Learned estimates of DFT results for real and hypothetical materials (not calculations).

K3TcO2(CF)4 in P-1 by ML-DFT-r2SCAN → IR intensity of the most intense mode 804 km/mol
Hg2NCl in R-3m by ML-DFT-r2SCAN → IR intensity of the most intense mode 607 km/mol